# Learned estimates of DFT results for possibly hypothetical materials

Sc2Ge2O7 (P21/m) was studied in ML-DFT (r2SCAN), where its modulus of rigidity (G) equals 58 GPa.